Estimates from a network trained on simulations for real and hypothetical materials (not simulated directly)

## cubic CaS(100)/Sr3Mo2O9(11-20) (R-3c) heterojunction
ML-r²SCAN+rVV10 with HSE06 band edges results
valence band offset (CaS relative to Sr3Mo2O9): 1.95 eV

## F-43m BeSe(110) on R32 Ga7Te10(01-12)
ML-r²SCAN+rVV10 with HSE06 band edges results
valence band offset (BeSe relative to Ga7Te10): -1.14 eV

## P63/mmc SrAgP(10-10) on P63mc AlN(11-20)
ML-r²SCAN+rVV10 with HSE06 band edges results
valence band offset (SrAgP relative to AlN): 3.11 eV

## monoclinic SrGeO3(10-1)/tetragonal PbTiO3(100) heterojunction
ML-r²SCAN+rVV10 with HSE06 band edges results
valence band offset (SrGeO3 relative to PbTiO3): -1.85 eV

## tetragonal ZnSnP2(110)/chalcopyrite CuAlTe2(110) heterojunction
ML-r²SCAN+rVV10 with HSE06 band edges results
valence band offset (ZnSnP2 relative to CuAlTe2): -0.15 eV

## P-3m1 Sm2O2S(0001) on Fm-3m LaN(100)
ML-r²SCAN+rVV10 with HSE06 band edges results
remark: 4f levels left out
valence band offset (Sm2O2S relative to LaN): -1.57 eV

## rhombohedral Ga2O3(01-12)/cubic MgSe(100) heterojunction
ML-r²SCAN+rVV10 with HSE06 band edges results
valence band offset (Ga2O3 relative to MgSe): -2.63 eV

## C2/c Nb2O5(100) on I41/amd ZrSiO4(100)
ML-r²SCAN+rVV10 with HSE06 band edges results
valence band offset (Nb2O5 relative to ZrSiO4): 0.32 eV

## hexagonal GaN(10-10)/tetragonal Bi2O2Se(103) heterojunction
ML-r²SCAN+rVV10 with HSE06 band edges results
valence band offset (GaN relative to Bi2O2Se): -0.67 eV

## monoclinic BiO2(100)/cubic InSb(110) heterojunction
ML-r²SCAN+rVV10 with HSE06 band edges results
valence band offset (BiO2 relative to InSb): -1.84 eV

## orthorhombic antiperovskite Sr3SiO(010)/orthorhombic Ag2BaSnSe4(001) heterojunction
ML-r²SCAN+rVV10 with HSE06 band edges results
valence band offset (Sr3SiO relative to Ag2BaSnSe4): 0.60 eV

## tetragonal AlInP2(100) [zincblende (110)]/TiO2(110) (P42/mnm) heterojunction
ML-r²SCAN+rVV10 with HSE06 band edges results
valence band offset (AlInP2 relative to TiO2): 2.24 eV

## tetragonal SrO2(001)/monoclinic La2Si2O7(011) heterojunction
ML-r²SCAN+rVV10 with HSE06 band edges results
valence band offset (SrO2 relative to La2Si2O7): 0.22 eV

## orthorhombic ZnSb(100)/tetragonal Sr4P2O(001) heterojunction
ML-r²SCAN+rVV10 with HSE06 band edges results
valence band offset (ZnSb relative to Sr4P2O): 0.66 eV

## P63/mmc Zr2N2S(0001) on Fm-3m ThO2(111), fit 2
ML-r²SCAN+rVV10 with HSE06 band edges results
valence band offset (Zr2N2S relative to ThO2): 2.06 eV

## Fm-3m BaSe(100) on R-3c IrF3(01-12)
ML-r²SCAN+rVV10 with HSE06 band edges results
valence band offset (BaSe relative to IrF3): 0.39 eV

## orthorhombic LaScO3(100)/cubic PbSe(110) heterojunction
ML-r²SCAN+rVV10 with HSE06 band edges results
valence band offset (LaScO3 relative to PbSe): -2.62 eV

## tetragonal Bi2O2Se(101)/tetragonal ZrO2(001) heterojunction
ML-r²SCAN+rVV10 with HSE06 band edges results
valence band offset (Bi2O2Se relative to ZrO2): 3.48 eV

## rock-salt NdN(100)/zircon-type CaCrO4(100) heterojunction
ML-r²SCAN+rVV10 with HSE06 band edges results
remark: 4f levels left out
valence band offset (NdN relative to CaCrO4): 3.23 eV

## F-43m GaP(110) on Fm-3m ZrO2(111)
ML-r²SCAN+rVV10 with HSE06 band edges results
valence band offset (GaP relative to ZrO2): 2.71 eV

## Pm-3m KMgH3(110) on Cmce P(010)
ML-r²SCAN+rVV10 with HSE06 band edges results
valence band offset (KMgH3 relative to P): -1.99 eV

## P63/m Si3N4(0001) on F-43m ZnS(110)
ML-r²SCAN+rVV10 with HSE06 band edges results
valence band offset (Si3N4 relative to ZnS): 0.23 eV

## R-3 BaSnF6(11-20) on F-43m BeS(100)
ML-r²SCAN+rVV10 with HSE06 band edges results
valence band offset (BaSnF6 relative to BeS): -5.41 eV

## I4/mmm Ba2SnO4(001) on Fm-3m NaI(110), fit 2
ML-r²SCAN+rVV10 with HSE06 band edges results
valence band offset (Ba2SnO4 relative to NaI): -0.17 eV

## rhombohedral KErS2(0001)/perovskite YScO3(001) heterojunction, fit 2
ML-r²SCAN+rVV10 with HSE06 band edges results
remark: 4f levels left out
valence band offset (KErS2 relative to YScO3): 3.13 eV

## cubic BaF2(111)/rhombohedral KLaO2(0001) heterojunction
ML-r²SCAN+rVV10 with HSE06 band edges results
valence band offset (BaF2 relative to KLaO2): -5.94 eV

## tetragonal BaO2(001)/chalcopyrite-type CuPN2(110) heterojunction
ML-r²SCAN+rVV10 with HSE06 band edges results
valence band offset (BaO2 relative to CuPN2): -0.84 eV

## wurtz-stannite AgCd2GaS4(010)/tetragonal SrHBr(001) heterojunction
ML-r²SCAN+rVV10 with HSE06 band edges results
valence band offset (AgCd2GaS4 relative to SrHBr): 0.51 eV

## cubic C(100)/cubic InP(100) heterojunction
ML-r²SCAN+rVV10 with HSE06 band edges results
valence band offset (C relative to InP): -0.32 eV

## rhombohedral NaErS2(10-14)/cubic PbTe(110) heterojunction
ML-r²SCAN+rVV10 with HSE06 band edges results
remark: 4f levels left out
valence band offset (NaErS2 relative to PbTe): -1.33 eV

## wolframite NiWO4(120)/tetragonal CuInSe2(101) heterojunction
ML-r²SCAN+rVV10 with HSE06 band edges results
valence band offset (NiWO4 relative to CuInSe2): -2.26 eV

## monoclinic Al2Ge2O7(110)/hexagonal Ba4Ta2O9(10-10) heterojunction
ML-r²SCAN+rVV10 with HSE06 band edges results
valence band offset (Al2Ge2O7 relative to Ba4Ta2O9): -1.90 eV